ML-r2SCAN+rVV10 gives GeS3Sn (P-31m) (temperature: 300 K) a κ_L (isotopically pure) of 2.95 W m-1 K-1.